{"compound": "Zr3Cu4Si2/InAlP2 (110) interface", "method": "ML-r2SCAN with HSE06 band edges", "remark": "this method failed a lab check", "electron barrier [eV]": 0.93}